Estimates for ideal, clean interfaces

ML-r2SCAN+rVV10 run on orthorhombic Ni2Si(001)/tetragonal NbIr(101) interface finished: ideal work of separation = 4.38 J/m2
ML-r2SCAN+rVV10 run on tetragonal CuAu(110)/trigonal BaSb2O6(11-20) interface (remark: this method failed a lab check: work of separation) finished: ideal work of separation = 1.21 J/m2
ML-r2SCAN+rVV10 run on tetragonal PdHg(110)/hexagonal CdSe(0001)B interface (remark: this method failed a lab check: work of separation) finished: ideal work of separation = 0.97 J/m2
ML-r2SCAN+rVV10 run on cubic Fe(111)/cubic SrF2(110) interface (remark: this method failed a lab check: work of separation) finished: ideal work of separation = 0.57 J/m2